| Crystal | Method | Free energy of segregation to grain boundaries [eV] |
|---|---|---|
| Sn impurity in Ta at T = 700 K | ML-r2SCAN | -0.4 |
| Ti impurity in Pt at T = 550 K | ML-r2SCAN | 0.0 |
| Ti impurity in Pt at T = 650 K | ML-r2SCAN | 0.0 |
| Na impurity in Mo at T = 800 K | ML-r2SCAN | -1.1 |
| S in Ti at 500 K | ML-r2SCAN | -0.5 |
| Si impurity in Co at T = 550 K | ML-r2SCAN | -0.3 |
| H impurity in Al at T = 450 K | ML-r2SCAN | -0.2 |
| B impurity in W at T = 450 K | ML-r2SCAN | -3.4 |
| Sr in Ag at 850 K | ML-r2SCAN | -0.8 |
| Os impurity in W at T = 550 K | ML-r2SCAN | -1.2 |
| Zn impurity in Ru at T = 550 K | ML-r2SCAN | -0.5 |
| K in Ta at 900 K | ML-r2SCAN | -1.7 |
| In in Cu at 850 K | ML-r2SCAN | -0.5 |
| F impurity in Pd at T = 600 K | ML-r2SCAN | -0.7 |
| Br impurity in Ti at T = 500 K | ML-r2SCAN | -0.6 |
| La impurity in Ti at T = 650 K | ML-r2SCAN | -0.4 |
| I impurity in Au at T = 650 K | ML-r2SCAN | -0.7 |
| Ir impurity in Pd at T = 550 K | ML-r2SCAN | -0.1 |
| In in Ag at 800 K | ML-r2SCAN | -0.1 |
| Cr impurity in Mo at T = 500 K | ML-r2SCAN | -0.4 |
| Re in Cu at 500 K | ML-r2SCAN | -0.3 |
| Br in Ag at 900 K | ML-r2SCAN | -0.5 |
| Te impurity in Ni at T = 650 K | ML-r2SCAN | -0.9 |
| Mn in Ti at 700 K | ML-r2SCAN | -0.2 |
| Tl in Co at 600 K | ML-r2SCAN | -0.9 |
| Na in Ti at 700 K | ML-r2SCAN | -0.3 |
| H in Ag at 750 K | ML-r2SCAN | 0.0 |
| F impurity in Ag at T = 650 K | ML-r2SCAN | -0.6 |
| Te impurity in Ni at T = 500 K | ML-r2SCAN | -0.9 |
| Tc impurity in Pt at T = 400 K | ML-r2SCAN | 0.0 |
| Te in Al at 400 K | ML-r2SCAN | -1.1 |
| Ni impurity in Ru at T = 650 K | ML-r2SCAN | -0.4 |